Approximate values: calculated results with some random noise added.

In approximate HSE06, the binding energy of the complex for (F_O-Nb_Ti)^1+ formed from F_O^0 + Nb_Ti^1+ (positive means attraction) associated with the F_O–Nb_Ti center in rutile (titanium(IV) oxide) (remark: sensitive to the host's soft mode) is about -0.39 eV.
With approximate PBE0, the binding energy of the complex for (Ca_Al-V_O)^0 formed from Ca_Al^1- + V_O^1+ (positive means attraction) for the Ca_Al–V_O center in α-aluminum(III) oxide is about 1.55 eV.
At the approximate HSE06 level, the binding energy of the complex for (Na_Ca-H_i)^1+ formed from Na_Ca^0 + H_i^1+ (positive means attraction) for the Na_Ca–H_i center in cubic calcium difluoride is 0.4 eV.
Result for N on O's site next to interstitial H in θ-Al2O3 (C2/m), approximate HSE06 level, binding energy of the complex for p-type limit, EF = Ev (positive means attraction): about -1.68 eV.
Approximate HSE06 | the V_Cd–V_Te center in zinc-blende cadmium(II) telluride | binding energy of the complex for EF = Ev + Eg/2 (positive means attraction) | 1.50 eV
For a system consisting of Sc on Hf's site next to Sr on Hf's site in HfZrO4 (Pc, an ordered alloy), the approximate HSE06 binding energy of the complex for (Sc_Hf-Sr_Hf)^1- formed from Sc_Hf^1- + Sr_Hf^0 (positive means attraction) is about 0.52 eV.
What does approximate HSE06 give for the binding energy of the complex for (Ba_Hf-Sc_Hf)^0 formed from Ba_Hf^1+ + Sc_Hf^1- (positive means attraction) of the Ba_Hf–Sc_Hf center in m-hafnium(IV) oxide (remark: the host may rearrange around Ba_Hf–Sc_Hf(0); the host may rearrange around Ba_Hf(+1); a lower state of Ba_Hf(+1) may be missing)? about 0.6 eV.
In the approximate HSE06 description of As on Si's site next to interstitial H in zinc-blende SiGe (F-43m, an ordered alloy) (remark: As_Si–H_i(0) can rearrange into a lower defect; As_Si–H_i can rearrange into a lower defect), the binding energy of the complex for n-type limit, EF = Ec (positive means attraction) is about 0.70 eV.
Approximate HSE06 puts the binding energy of the complex for (N_Si-C_i)^0 formed from N_Si^0 + C_i^0 (positive means attraction) for the N_Si–C_i center in diamond cubic elemental silicon (Fd-3m) at 3.61 eV.
